Machine-learning estimates for known or invented materials (not first-principles results).

[ML-DFT-HSE06] C₁₀H₁₀I₄ in P2₁/c: predicted Eg = 3.4 eV